Machine-learning estimates, not calculations

ZrH2(101)/TaN(10-10) (P-62m) interface by surrogate r2SCAN+rVV10 -> interface separation energy 3.4 J m-2
ScNiSb(100)/AgAlSe2(101) interface by surrogate r2SCAN+rVV10 -> interface separation energy 1.2 J m-2